Estimates from a network trained on simulations for possibly hypothetical materials:

ML-r²SCAN+rVV10 predicts that KNaLaYCu2Cl10 [C2/c, monoclinic] has a hole effective mass mp* of 13 m₀. an ML model of a dielectric-dependent hybrid with spin–orbit coupling gives the AgNbO3/LaAlxIn1−xO3 (x = 0.5) interface, pseudomorphic on K0.5Na0.5Ta0.5Nb0.5O3(001) (remark: this method failed a lab check) a CBM of the second layer relative to the first layer of 3.2 eV. ML-r2SCAN gives calcium cobalt germanide (CaCoGe2) [Cmcm, orthorhombic] a shear modulus μ of 44 GPa. ML-r2SCAN predicts that an intermetallic LaPd2Al2(101) slab [P4/nmm, tetragonal] has a work function φ of 3.0 eV. ML-r2SCAN gives an amorphous SiO2/HfO2 gate stack with 50% Nb–50% Sr oxide dipole layer (remark: a learned potential made the glass; this method failed a lab check; the HfO2 is largely crystalline) a gate threshold voltage shift of -0.68 V. ML-r²SCAN+rVV10 predicts that AgMg (110) deposited on KMgF3 (110) (remark: this method failed a lab check) has a work of separation (WoS) of 0.7 J/m². ML-HSE06 gives a-Al2O3-Ta2O5-GeO2 (molar ratio 42.1:23.1:34.7) (remark: a learned potential made the glass) an estimated bandgap with tail states of 5.0 eV. ML-r2SCAN gives Al2PtSi [P63/mmc] an intrinsic resistivity at 300 K of 15 micro-ohm cm. ML-HSE06 gives Sr3Ge2P2O11 [Fm-3m, cubic] an estimated VBM–CBM gap of 2.9 eV. ML-HSE06 with spin–orbit coupling gives the Ge/MgSe1−xTex (x = 0.125) interface, pseudomorphic on InP(001) (remark: this method failed a lab check) a VBM of the first layer relative to the second layer of 2.0 eV. ML-r2SCAN gives the CdZnTe2 (110)/ScZn interface an interface energy E_int of -0.1 J/m². ML-r2SCAN gives Tl3Zr in contact with a-ZrO2 (remark: a learned potential made the glass; this method failed a lab check) an eWF of 3.7 eV. ML-r2SCAN predicts that a dilute Fe solute in Ti [P63/mmc] has a heat of solution ΔH_sol from the pure element of 0.6 eV. ML-r²SCAN+rVV10 predicts that a-Sb61Se39 (remark: a learned potential made the glass) has an E_form of -0.1 eV atom⁻¹. ML-r2SCAN predicts that the (151) surface of Tl2VB5 [Cmcm] has a work function φ of 4.0 eV. ML-r²SCAN on a learned potential's paths gives Te migration by the interstitial mechanism in SmAgTe2 [P21/c] (path: the easiest) an Em of 0.3 eV.